Properties predicted by machine learning for materials that may not exist

compound & space group & case & functional & remark & result \\
\hline
AlP0.5Sb0.5/In0.25Al0.75As0.5625Sb0.4375 on InP(110) & - & - & ML-HSE06 + spin-orbit coupling & this method failed a lab check & conduction band discontinuity ΔEc (positive if higher in In0.25Al0.75As0.5625Sb0.4375) 0.20 eV \\
AlxGa1−xAs (x = 0.1875)/In0.3125Ga0.6875As0.625P0.375 heterostructure on GaP(110) & - & - & ML-HSE06 + spin-orbit coupling & this method failed a lab check & valence band discontinuity ΔEv (positive if higher in Al0.1875Ga0.8125As) -0.04 eV \\
amorphous Zr72S15Se13 oxide & - & - & ML-r2SCAN+rVV10 & a learned potential made the glass & Young's modulus E 95 GPa \\
rhombohedral ordered ScMg1.5Zn1.5 & R3m & (11-20) surface plane & ML-r²SCAN & - & work function 3.96 eV \\
rhombohedral LaZr8MoAs2 & R-3m & As interstitial migration, path: the easiest & ML-r2SCAN on a learned potential's paths & - & Em 1.27 eV \\
Ge5Te3Se5O2 & Cc & (021) surface, from the bulk band edges & ML-HSE & - & IP 6.15 eV \\
monoclinic In3GeTe6 & P21/c & - & ML-HSE & - & predicted bandgap 0.38 eV \\
amorphous Hf55Sc25Al20 oxynitride with 14% N & - & - & ML-r²SCAN & a learned potential made the glass & zero-frequency dielectric constant 18.9 \\
amorphous hafnium niobium oxide (Nb/(Hf+Nb) = 0.04) & - & - & ML-r2SCAN+rVV10 & a learned potential made the glass & mass density ρm 9.34 g/cc \\
V3Fe5Zn2 & P3m1 & - & ML-r²SCAN & - & shear modulus 68 GPa \\
monoclinic Tl8Te8S7O21 & P21/m & - & ML-PBE0 & - & predicted bandgap 4.12 eV \\
cubic ordered Cd0.875Zn0.125Te & F-43m & Ni atom occupying a Zn lattice site & ML-HSE & further charges may be stable & (0/-) charge transition level above the VBM 1.12 eV \\
cubic CoGa(110)/hexagonal Ti2InN(0001) stack & - & - & ML-r2SCAN+rVV10 & this method failed a lab check & ideal work of separation 4.58 J/m2 \\
orthorhombic Nb2BPt & Cmcm & neutral Pt monovacancy, Pt-rich & ML-r²SCAN & - & formation enthalpy 3.09 eV \\
Sr solute in Cu at 400 K & - & - & ML-r²SCAN & - & ΔG_seg at grain boundaries -2.00 eV \\
Sr3ZnCoO6 & R-3c & - & ML-r2SCAN+U & - & electron band mass 12.3 m0 \\
monoclinic Nb2O5(100)/4H SiC(11-20) stack & - & - & ML-r2SCAN+rVV10 & this method failed a lab check & ideal work of separation 2.97 J/m2 \\
amorphous SiO2/HfO2 gate stack with 75% Al–25% Sc oxide dipole layer & - & - & ML-r²SCAN & a learned potential made the glass; this method failed a lab check; the HfO2 is largely crystalline & ΔVth 0.070 V \\
orthorhombic Sc2Ga3 & Cmcm & - & ML-r²SCAN & - & predicted bandgap 0.00 eV \\
tetragonal BaS3(100) on top of cubic Cu3VSe4(100) & - & - & ML-r2SCAN+rVV10 with HSE06 band edges & - & valence band discontinuity ΔEv (positive if higher in BaS3) -0.57 eV \\
amorphous Al–Sb–P (55 at.% Al, 38 at.% Sb and 7 at.% P) & - & - & ML-r2SCAN+rVV10 & a learned potential made the glass & mass density ρm 4.61 g/cc \\
amorphous Be0.9Sc0.1O1.05/Si & - & - & ML-r2SCAN with hybrid band edges & a learned potential made the glass; this method failed a lab check & ΔEc (Be0.9Sc0.1O1.05 relative to Si) 2.63 eV \\
orthorhombic Zn3Ga4O9 & Cmm2 & - & ML-r²SCAN & without LO-TO splitting & maximum zone-center phonon frequency (no LO-TO splitting) 743 cm-1 \\
monoclinic Re5Mo & C2/m & - & ML-r2SCAN+rVV10 & - & B0 353 GPa \\